Approximate values from a learned model for materials that may not exist (not calculations):

ML-r²SCAN run on Co15IrPt56 [C2/m] finished: electronic DOS g(E_F) = 0.86 per eV per atom